Estimates for ideal, clean interfaces

estimated r2SCAN+rVV10 run on tetragonal lead fluorobromide (001) deposited on trigonal tellurium(10-10) finished: ideal work of separation (W_sep) = 0.2 J/m^2
estimated r2SCAN+rVV10 run on Fd-3m MgCu2(100) on Pmc21 ScAlN2(010) [wurtzite (10-10)] (remark: this method failed a lab check: work of separation) finished: ideal work of separation (W_sep) = 2.24 J/m^2